Properties predicted by machine learning for known or invented materials (not simulated directly)

At the ML-HSE level, the (10-11) CuZn2WO6 surface (R32) (from the bulk band edges) shows an ionization potential of 7.49 eV.